These calculated values have been blurred a little, so none is exact

monoclinic HfO2, S_O-V_Hf complex
functional: approximate HSE06
remark: the host may rearrange around S_O–v_Hf(+4); S_O–v_Hf(0) can rearrange into a lower defect; S_O–v_Hf can rearrange into a lower defect
E_C − ε(+4/0): 3.66 eV

wurtzite AlN, magnesium replacing an aluminum atom next to a zinc atom occupying an aluminum site
functional: approximate HSE06
transition level below conduction band (-1/-2): 3.5 eV